Predictions of a model fitted to DFT (not first-principles results).

At the ML model of a learned potential level, amorphous La50As46Al4 oxynitride with 31% N shows a mass density (ρ) of 5.35 g/cc. According to an ML model of a learned potential, amorphous YTiO$_{x}$N$_{y}$ (Y:Ti = 70:30, O:N = 77:23) has a mass density (ρ) of 4.81 g/cc. At the ML model of a learned potential level, amorphous Ga$_{8}$Ge$_{35}$Si$_{17}$Te$_{40}$ shows a mass density (ρ) of 4.83 g/cc. At the ML model of a learned potential level, amorphous As85Mg15 oxynitride with 40% N shows a mass density (ρ) of 3.97 g/cc. According to an ML model of a learned potential, amorphous Si$_{0.63}$Sc$_{0.37}$O$_{1.815}$ has a mass density (ρ) of 2.69 g/cc. According to an ML model of a learned potential, amorphous Al80Cu20 oxide has a mass density (ρ) of 3.12 g/cc. According to an ML model of a learned potential, amorphous SiAlYO$_{x}$N$_{y}$ (Si:Al:Y = 68:20:12, O:N = 76:24) has a mass density (ρ) of 2.94 g/cc. At the ML model of a learned potential level, amorphous SiAlO$_{x}$N$_{y}$ (Si:Al = 92:8, O:N = 91:9) shows a mass density (ρ) of 2.31 g/cc. At the ML model of a learned potential level, amorphous S77Al23 oxynitride with 37% N shows a mass density (ρ) of 3.12 g/cc. According to an ML model of a learned potential, amorphous La$_{0.42}$Si$_{0.35}$Mg$_{0.23}$O$_{1.56}$ has a mass density (ρ) of 4.54 g/cc. At the ML model of a learned potential level, amorphous SiLaScO$_{x}$N$_{y}$ (Si:La:Sc = 64:27:9, O:N = 78:22) shows a mass density (ρ) of 3.87 g/cc. At the ML model of a learned potential level, amorphous As$_{22}$Ge$_{36}$Si$_{8}$Te$_{34}$ shows a mass density (ρ) of 4.99 g/cc. At the ML model of a learned potential level, amorphous As$_{31}$S$_{24}$Te$_{45}$ shows a mass density (ρ) of 4.71 g/cc. At the ML model of a learned potential level, amorphous As$_{23}$S$_{28}$Se$_{27}$Te$_{22}$ shows a mass density (ρ) of 4.12 g/cc. According to an ML model of a learned potential, amorphous SiAlTaO$_{x}$N$_{y}$ (Si:Al:Ta = 48:44:8, O:N = 92:8) has a mass density (ρ) of 3.02 g/cc. At the ML model of a learned potential level, amorphous Ta$_{0.48}$Si$_{0.35}$Sc$_{0.17}$O$_{2.155}$ shows a mass density (ρ) of 4.93 g/cc. At the ML model of a learned potential level, amorphous SiTiScO$_{x}$N$_{y}$ (Si:Ti:Sc = 54:30:16, O:N = 75:25) shows a mass density (ρ) of 3.16 g/cc. According to an ML model of a learned potential, amorphous As$_{17}$Sb$_{18}$Se$_{47}$Te$_{18}$ has a mass density (ρ) of 4.99 g/cc. According to an ML model of a learned potential, amorphous Si$_{0.82}$Mg$_{0.18}$O$_{1.82}$ has a mass density (ρ) of 2.28 g/cc. At the ML model of a learned potential level, amorphous As$_{4}$Ge$_{53}$Se$_{43}$ shows a mass density (ρ) of 4.69 g/cc. At the ML model of a learned potential level, amorphous Ga$_{16}$Ge$_{29}$Sb$_{12}$Se$_{43}$ shows a mass density (ρ) of 4.93 g/cc. According to an ML model of a learned potential, amorphous S$_{72}$Sb$_{7}$Se$_{21}$ has a mass density (ρ) of 2.78 g/cc. According to an ML model of a learned potential, amorphous Ge73Si8Se19 has a mass density (ρ) of 4.65 g/cc. At the ML model of a learned potential level, amorphous SiYAlO$_{x}$N$_{y}$ (Si:Y:Al = 79:11:10, O:N = 86:14) shows a mass density (ρ) of 2.71 g/cc. According to an ML model of a learned potential, amorphous MgSiTiO$_{x}$N$_{y}$ (Mg:Si:Ti = 52:36:12, O:N = 90:10) has a mass density (ρ) of 2.90 g/cc. According to an ML model of a learned potential, amorphous AlSiScO$_{x}$N$_{y}$ (Al:Si:Sc = 42:31:27, O:N = 95:5) has a mass density (ρ) of 2.94 g/cc. According to an ML model of a learned potential, amorphous S47Ta31Mg22 oxide has a mass density (ρ) of 4.33 g/cc. According to an ML model of a learned potential, amorphous Mg$_{0.6}$Si$_{0.28}$Al$_{0.12}$O$_{1.34}$ has a mass density (ρ) of 2.78 g/cc. At the ML model of a learned potential level, amorphous MgSiTiO$_{x}$N$_{y}$ (Mg:Si:Ti = 54:37:9, O:N = 75:25) shows a mass density (ρ) of 2.91 g/cc. At the ML model of a learned potential level, amorphous Sb61Ta39 oxide shows a mass density (ρ) of 5.32 g/cc. According to an ML model of a learned potential, amorphous Ge39Sb37S24 has a mass density (ρ) of 4.89 g/cc. According to an ML model of a learned potential, amorphous SiTaO$_{x}$N$_{y}$ (Si:Ta = 56:44, O:N = 89:11) has a mass density (ρ) of 4.46 g/cc.